Learned estimates of DFT results for known or invented materials (not simulated directly)

Calculations on Na<sub>2</sub>Li<sub>2</sub>CdHgGe<sub>2</sub>S<sub>8</sub> (space group P2<sub>1</sub>/c) (temperature: 300) with ML-r2SCAN+rVV10 yield an average LTC at 300 K excluding isotope scattering, from r2SCAN Boltzmann transport calculations of 0.61 W m⁻¹ K⁻¹.
With ML-r2SCAN+U, we obtain for Bi<sub>2</sub>(HPO<sub>3</sub>)<sub>3</sub> (space group P6<sub>3</sub>/m) (T = 300 K) a k<sub>L</sub> (no isotope scattering) of 1.00 W m⁻¹ K⁻¹.
Calculations on Li<sub>2</sub>MgZnP<sub>2</sub> (space group I-42d) (T = 300 K) with ML-DFT (r2SCAN) yield a k<sub>L</sub> (no isotope scattering) of 4.3 W m⁻¹ K⁻¹.
With ML-r2SCAN+U, we obtain for MnNi3O4F4 (space group P42/m) (at 300 K) a k<sub>L</sub> (no isotope scattering) of 12.6 W m⁻¹ K⁻¹.
Calculations on La<sub>2</sub>Pt<sub>3</sub>SeNF<sub>13</sub> (space group P1) (T = 300 K) with ML-DFT (r2SCAN) yield a k<sub>L</sub> (no isotope scattering) of 1.29 W m⁻¹ K⁻¹.
Calculations on Pd2USe4 (space group I41/a, No. 88) with ML-DFT (r2SCAN) yield an average LTC at 300 K excluding isotope scattering, from r2SCAN Boltzmann transport calculations of 1.90 W m⁻¹ K⁻¹.
Calculations on CaBeSiAsP3 (space group Pm) (at 300 K) with ML-DFT (r2SCAN) yield a k<sub>L</sub> (no isotope scattering) of 8.0 W m⁻¹ K⁻¹.
With ML-DFT (r2SCAN), we obtain for SmHfSe<sub>4</sub>GeNbS<sub>16</sub> (space group P1) an average LTC at 300 K excluding isotope scattering, from r2SCAN Boltzmann transport calculations of 0.77 W m⁻¹ K⁻¹.
With ML-DFT (r2SCAN), we obtain for Ca<sub>2</sub>BN<sub>2</sub>Br (space group R-3m) (T = 300 K) a k<sub>L</sub> (no isotope scattering) of 6.9 W m⁻¹ K⁻¹.
With ML-r2SCAN+rVV10, we obtain for Ba<sub>3</sub>TeSe<sub>2</sub> (space group P-1) (T = 300 K) a k<sub>L</sub> (no isotope scattering) of 3.6 W m⁻¹ K⁻¹.
With ML-DFT (r2SCAN), we obtain for Be<sub>4</sub>As<sub>2</sub>Te (space group I-4m2) an average LTC at 300 K excluding isotope scattering, from r2SCAN Boltzmann transport calculations of 18.9 W m⁻¹ K⁻¹.
Calculations on GdBi2O4Br (space group P4/mmm) (at 300 K) with ML-DFT (r2SCAN) yield a k<sub>L</sub> (no isotope scattering) of 6.7 W m⁻¹ K⁻¹.
Calculations on HfV<sub>4</sub>O<sub>12</sub> (space group Pbcn) (T = 300 K) with ML-DFT (r2SCAN) yield a k<sub>L</sub> (no isotope scattering) of 1.27 W m⁻¹ K⁻¹.
Calculations on KV<sub>2</sub>Ga<sub>3</sub>O<sub>8</sub> (space group C2) (T = 300 K) with ML-DFT (r2SCAN) yield a k<sub>L</sub> (no isotope scattering) of 4.9 W m⁻¹ K⁻¹.
With ML-DFT (r2SCAN), we obtain for Sr<sub>3</sub>Ag<sub>2</sub>S<sub>4</sub> (space group P6<sub>3</sub>mc) (T = 300 K) a k<sub>L</sub> (no isotope scattering) of 0.90 W m⁻¹ K⁻¹.
With ML-r2SCAN+rVV10, we obtain for Rb<sub>4</sub>Mg<sub>4</sub>Al<sub>3</sub>GaP<sub>8</sub> (space group P2<sub>1</sub>/c) (T = 300 K) a k<sub>L</sub> (no isotope scattering) of 1.98 W m⁻¹ K⁻¹.
Calculations on Ho<sub>3</sub>S<sub>2</sub>OF<sub>3</sub> (space group R-3m) (T = 300 K) with ML-DFT (r2SCAN) yield a k<sub>L</sub> (no isotope scattering) of 4.0 W m⁻¹ K⁻¹.
Calculations on Rb<sub>2</sub>SrCr<sub>4</sub>O<sub>11</sub> (space group Pnma) (T = 300 K) with ML-DFT (r2SCAN) yield a k<sub>L</sub> (no isotope scattering) of 1.02 W m⁻¹ K⁻¹.
Calculations on LiB<sub>2</sub>O<sub>2</sub>N (space group I-4m2) (T = 300 K) with ML-DFT (r2SCAN) yield a k<sub>L</sub> (no isotope scattering) of 67 W m⁻¹ K⁻¹.
Calculations on KGaAs<sub>4</sub> (space group P1) (T = 300 K) with ML-DFT (r2SCAN) yield a k<sub>L</sub> (no isotope scattering) of 1.77 W m⁻¹ K⁻¹.
With ML-r2SCAN+rVV10, we obtain for Rb<sub>2</sub>LiVS<sub>4</sub> (space group Fddd) (T = 300 K) a k<sub>L</sub> (no isotope scattering) of 0.59 W m⁻¹ K⁻¹.
Calculations on TaWReS<sub>6</sub> (space group P-1) (temperature: 300) with ML-r2SCAN+rVV10 yield an average LTC at 300 K excluding isotope scattering, from r2SCAN Boltzmann transport calculations of 55 W m⁻¹ K⁻¹.
With ML-r2SCAN+rVV10, we obtain for CuIn3P2Se2 (space group P-4m2) (temperature: 300) an average LTC at 300 K excluding isotope scattering, from r2SCAN Boltzmann transport calculations of 9.3 W m⁻¹ K⁻¹.
Calculations on GdWO4Br (space group P-1) (at 300 K) with ML-DFT (r2SCAN) yield a k<sub>L</sub> (no isotope scattering) of 1.13 W m⁻¹ K⁻¹.
Calculations on IrSiTe (space group P21/c) (temperature: 300) with ML-r2SCAN+rVV10 yield an average LTC at 300 K excluding isotope scattering, from r2SCAN Boltzmann transport calculations of 29.5 W m⁻¹ K⁻¹.
With ML-r2SCAN+rVV10, we obtain for RbBe<sub>4</sub>P<sub>3</sub> (space group P4/mmm) an average LTC at 300 K excluding isotope scattering, from r2SCAN Boltzmann transport calculations of 10.2 W m⁻¹ K⁻¹.
Calculations on Ba<sub>6</sub>Mo<sub>6</sub>O<sub>19</sub> (space group P2<sub>1</sub>) (T = 300 K) with ML-r2SCAN+U yield a k<sub>L</sub> (no isotope scattering) of 2.09 W m⁻¹ K⁻¹.
With ML-DFT (r2SCAN), we obtain for Al3GaAg8Bi4S16 (space group P-1) (at 300 K) a k<sub>L</sub> (no isotope scattering) of 0.40 W m⁻¹ K⁻¹.
Calculations on Cu<sub>2</sub>HgZn<sub>2</sub>Ge<sub>2</sub>Te<sub>8</sub> (space group P-4) (temperature: 300) with ML-DFT (r2SCAN) yield an average LTC at 300 K excluding isotope scattering, from r2SCAN Boltzmann transport calculations of 2.66 W m⁻¹ K⁻¹.
With ML-r2SCAN+rVV10, we obtain for MgGeSe2 (space group R-3m) an average LTC at 300 K excluding isotope scattering, from r2SCAN Boltzmann transport calculations of 1.84 W m⁻¹ K⁻¹.
With ML-DFT (r2SCAN), we obtain for Cs<sub>2</sub>Li<sub>14</sub>Sn<sub>3</sub>O<sub>14</sub> (space group Immm) (T = 300 K) a k<sub>L</sub> (no isotope scattering) of 3.6 W m⁻¹ K⁻¹.
With ML-DFT (r2SCAN), we obtain for SrZnIn4O8 (space group R3m) (at 300 K) a k<sub>L</sub> (no isotope scattering) of 4.1 W m⁻¹ K⁻¹.